Surrogate-model predictions

- tetragonal PrOI(001) grown on orthorhombic SiSe₂(010): ML-r²SCAN+rVV10 interface separation energy 0.22 J m-2
- cubic SrF₂(110) grown on cubic Rb₂TeCl₆(110): ML-r²SCAN+rVV10 interface separation energy 0.22 J m-2
- F-43m TiNiSn(110) on Pnma ScAlO3(100): ML-r²SCAN+rVV10 interface separation energy 1.55 J m-2
- cubic NdCd(110) grown on rhombohedral RbNdS₂(101̄4): ML-r²SCAN+rVV10 (remark: this method failed a lab check: work of separation) interface separation energy 0.81 J m-2
- P42/mnm Ti2N(111) on Pm-3m ErMg(100): ML-r²SCAN+rVV10 interface separation energy 2.88 J m-2
- orthorhombic FeAl₆(001) grown on tetragonal Sn(110): ML-r²SCAN+rVV10 interface separation energy 1.7 J m-2
- trigonal Ti₃O(0001) grown on hexagonal MoSe₂(0001): ML-r²SCAN+rVV10 (remark: this method failed a lab check: work of separation) interface separation energy 1.76 J m-2
- tetragonal MnO₂(100) grown on cubic Cu₂O(110): ML-r²SCAN+rVV10 interface separation energy 1.47 J m-2
- hexagonal Pd₂Ge(112̄1) grown on orthorhombic LaFeO₃(110): ML-r²SCAN+rVV10 (remark: this method failed a lab check: work of separation) interface separation energy 1.33 J m-2
- orthorhombic CuSe₂(101) grown on tetragonal ZrAl₃(001): ML-r²SCAN+rVV10 interface separation energy 2.39 J m-2
- cubic Cu₃Au(110) grown on orthorhombic SrBi₂Ta₂O₉(100): ML-r²SCAN+rVV10 (remark: this method failed a lab check: work of separation) interface separation energy 1.31 J m-2
- Pnma GdScO3(001) on Pnma LaCrO3(001): ML-r²SCAN+rVV10 interface separation energy 3.29 J m-2